ML-r2SCAN with HSE06 band edges predicts that a PtSn contact to CdSe(10-10) (remark: this method failed a lab check) has a φBn of 0.05 eV.
ML-r²SCAN predicts that Mg4TiNb3Cu8 (space group R-3m) has a Drude plasma energy ħΩ_p of 3.30 eV.